{"compound": "Cu2ZnGeTeS3", "space_group": "Cm", "system": "Re on Cu's site", "method": "ML-r²SCAN, against HSE06's band edges", "ionization energy of the deepest defect level, measured from the nearer band edge [eV]": 0.441}
{"compound": "YOF", "space_group": "P4/nmm", "system": "Y-site W (WY)", "method": "ML-r²SCAN, against HSE06's band edges", "ionization energy of the deepest defect level, measured from the nearer band edge [eV]": 3.15}
{"compound": "HfO2", "space_group": "P21/c", "system": "interstitial H", "method": "ML-r²SCAN, against HSE06's band edges", "ionization energy of the deepest defect level, measured from the nearer band edge [eV]": 1.64}
{"compound": "InGaO3", "space_group": "Pnma", "system": "O vacancy", "method": "ML-r²SCAN+rVV10, against HSE06's band edges", "ionization energy of the deepest defect level, measured from the nearer band edge [eV]": 0.78}
{"compound": "Ga7Te10", "space_group": "R32", "system": "Hf on Ga's site", "method": "ML-r²SCAN+rVV10, against HSE06's band edges", "ionization energy of the deepest defect level, measured from the nearer band edge [eV]": 0.55}
{"compound": "MgGa6Te6P4", "space_group": "R32", "system": "P-site Ir (IrP)", "method": "ML-r²SCAN, against HSE06's band edges", "ionization energy of the deepest defect level, measured from the nearer band edge [eV]": 0.52}
{"compound": "thallium molybdenum oxide (Tl14Mo5O36)", "space_group": "C2", "system": "interstitial Cl (Cl_{i})", "method": "ML-r²SCAN, against HSE06's band edges", "ionization energy of the deepest defect level, measured from the nearer band edge [eV]": 0.62}
{"compound": "Zn2Sn2SbP3", "space_group": "C2", "system": "interstitial Rh (Rh_{i})", "method": "ML-r²SCAN+rVV10, against HSE06's band edges", "ionization energy of the deepest defect level, measured from the nearer band edge [eV]": 0.367}
{"compound": "thorium selenide (Th2Se5)", "space_group": "Pbcn", "system": "Th-site Ta (TaTh)", "method": "ML-r²SCAN, against HSE06's band edges", "ionization energy of the deepest defect level, measured from the nearer band edge [eV]": 0.472}
{"compound": "cobalt niobium oxide (CoNbO3)", "space_group": "P-1", "system": "interstitial Cl (Cl_{i})", "method": "ML-r²SCAN, against HSE06's band edges", "ionization energy of the deepest defect level, measured from the nearer band edge [eV]": 0.62}
{"compound": "potassium lanthanum cadmium telluride (KLaCdTe3)", "space_group": "Cmcm", "system": "Cd-site Na (NaCd)", "method": "ML-r²SCAN, against HSE06's band edges", "ionization energy of the deepest defect level, measured from the nearer band edge [eV]": 0.377}
{"compound": "HfSi2O6", "space_group": "C2/c", "system": "Si-site B (BSi)", "method": "ML-r²SCAN, against HSE06's band edges", "ionization energy of the deepest defect level, measured from the nearer band edge [eV]": 2.04}
{"compound": "hafnium iridium bismuth antimonide (Hf2Ir2BiSb)", "space_group": "Pm", "system": "Bi-site Na (NaBi)", "method": "ML-r²SCAN, against HSE06's band edges", "ionization energy of the deepest defect level, measured from the nearer band edge [eV]": 0.227}
{"compound": "CdAlAsSe", "space_group": "R3m", "system": "Li on Cd's site", "method": "ML-r²SCAN+rVV10, against HSE06's band edges", "ionization energy of the deepest defect level, measured from the nearer band edge [eV]": 0.436}
{"compound": "K3La2AcS6", "space_group": "C2/m", "system": "interstitial F", "method": "ML-r²SCAN+rVV10, against HSE06's band edges", "ionization energy of the deepest defect level, measured from the nearer band edge [eV]": 1.02}
{"compound": "Zn3Te2Se", "space_group": "Cc", "system": "Te-site Bi (BiTe)", "method": "ML-r²SCAN+rVV10, against HSE06's band edges", "ionization energy of the deepest defect level, measured from the nearer band edge [eV]": 0.77}
{"compound": "Zr2(CN2)N2", "space_group": "P63/m", "system": "Sc on Zr's site", "method": "ML-r²SCAN, against HSE06's band edges", "ionization energy of the deepest defect level, measured from the nearer band edge [eV]": 0.58}
{"compound": "Ca4GeN4", "space_group": "P21/c", "system": "interstitial F (F_{i})", "method": "ML-r²SCAN, against HSE06's band edges", "ionization energy of the deepest defect level, measured from the nearer band edge [eV]": 0.87}
{"compound": "Zn2Si2SbAs3", "space_group": "C2", "system": "Si-site Mn (MnSi)", "method": "ML-r²SCAN, against HSE06's band edges", "ionization energy of the deepest defect level, measured from the nearer band edge [eV]": 0.50}
{"compound": "gallium aluminum phosphide (GaAlP2)", "space_group": "C2/m", "system": "Al-site Be (BeAl)", "method": "ML-r²SCAN, against HSE06's band edges", "ionization energy of the deepest defect level, measured from the nearer band edge [eV]": 0.237}
{"compound": "tin yttrium copper selenide (SnYCuSe3)", "space_group": "P21/m", "system": "interstitial K (K_{i})", "method": "ML-r²SCAN, against HSE06's band edges", "ionization energy of the deepest defect level, measured from the nearer band edge [eV]": 0.293}
{"compound": "Ca3Ga4O9", "space_group": "Cmm2", "system": "interstitial Pt", "method": "ML-r²SCAN, against HSE06's band edges", "ionization energy of the deepest defect level, measured from the nearer band edge [eV]": 1.85}
{"compound": "Sb16Se21S3", "space_group": "P-1", "system": "Sb-site vanadium", "method": "ML-r²SCAN+rVV10, against HSE06's band edges", "ionization energy of the deepest defect level, measured from the nearer band edge [eV]": 0.55}
{"compound": "CaIn2SnO6", "space_group": "R3", "system": "Ca on Sn's site", "method": "ML-r²SCAN, against HSE06's band edges", "ionization energy of the deepest defect level, measured from the nearer band edge [eV]": 1.56}
{"compound": "lead oxide (PbO)", "space_group": "Cmcm", "system": "interstitial N (N_{i})", "method": "ML-r²SCAN+rVV10, against HSE06's band edges", "ionization energy of the deepest defect level, measured from the nearer band edge [eV]": 1.08}
{"compound": "Cu3POSe3", "space_group": "Cm", "system": "Ru on P's site", "method": "ML-r²SCAN, against HSE06's band edges", "ionization energy of the deepest defect level, measured from the nearer band edge [eV]": 0.455}
{"compound": "indium aluminum arsenide (InAl3As4)", "space_group": "P-43m", "system": "In-site Cd (CdIn)", "method": "ML-r²SCAN, against HSE06's band edges", "ionization energy of the deepest defect level, measured from the nearer band edge [eV]": 0.193}
{"compound": "Zn2Mo3O8", "space_group": "P63mc", "system": "Cr on Mo's site", "method": "ML-r²SCAN, against HSE06's band edges", "ionization energy of the deepest defect level, measured from the nearer band edge [eV]": 1.41}
{"compound": "beryllium selenide (BeSe)", "space_group": "P63mc", "system": "Be-site Mg (MgBe)", "method": "ML-r²SCAN, against HSE06's band edges", "ionization energy of the deepest defect level, measured from the nearer band edge [eV]": 0.433}
{"compound": "InGaSb2", "space_group": "P-4m2", "system": "V on Ga's site", "method": "ML-r²SCAN+rVV10, against HSE06's band edges", "ionization energy of the deepest defect level, measured from the nearer band edge [eV]": 0.107}
{"compound": "CoAsO4", "space_group": "I41/a", "system": "interstitial Be", "method": "ML-r²SCAN, against HSE06's band edges", "ionization energy of the deepest defect level, measured from the nearer band edge [eV]": 1.10}
{"compound": "indium phosphide (InP)", "space_group": "F-43m", "system": "In-site Ag (AgIn)", "method": "ML-r²SCAN+rVV10, against HSE06's band edges", "ionization energy of the deepest defect level, measured from the nearer band edge [eV]": 0.58}